Estimates, from a fitted model

Each compound, then its ML-estimated formation enthalpy [eV per atom]
BaRh -0.25
TlNaTe -0.60
stannic chloride -1.07
K3AlAg4S5 -0.87
Mn1.1074Zn0.0226Sb (P63/mmc) -0.22
RbH3Cl4 -1.12
thallium trichloride -0.82
iron trihydride 0.08
Ca<sub>6</sub>ZrO<sub>8</sub> -3.41
RbCuBr<sub>2</sub> -1.29
Sb<sub>2</sub>Mo<sub>2</sub>O<sub>11</sub> -1.71
K<sub>3</sub>Sr<sub>2</sub>CoN<sub>3</sub> -0.41
FeNO<sub>4</sub> -0.79
sodium ferric sulfate -1.73
Cs<sub>2</sub>KLuBr<sub>6</sub> (Fm-3m, no. 225) -2.18
K<sub>2</sub>SeS<sub>4</sub> -0.71
La<sub>0.84</sub>Y<sub>0.16</sub>H<sub>3</sub> -0.61
RbEuH<sub>4</sub>P<sub>2</sub>SiSe<sub>7</sub> (P2<sub>1</sub>/c, no. 14) -0.68
Hf0.9Y0.1O1.909 -3.87
Ba<sub>0.9</sub>Sr<sub>0.1</sub>FeO<sub>2.62</sub> -2.41
NaPrSe<sub>2</sub> -1.90
ZrTi2O6 -3.43
Ca<sub>5</sub>P<sub>3</sub> -1.24
MnC₂ 0.30
ScH<sub>3</sub>O<sub>3</sub> (P-3c1, no. 165) -2.08
LaAg5 -0.17
Zr<sub>7</sub>Pd<sub>10</sub> -0.78
In<sub>3</sub>Ru<sub>2</sub> -0.11
BaSrZrF8 -4.15
ZnCo<sub>2</sub> -0.05
BClO -1.89
Ni0.34Cu0.66O -0.94